Estimates for ideal, clean interfaces

Compound; Method; Work of separation [J/m²]
Cmcm Fe3Al2Si4(021) covered by Im-3m Fe(110); ML-r²SCAN+rVV10; 4.35
I-4 Zr3Te(100) on P63/mmc Mg(0001); ML-r²SCAN+rVV10; 1.7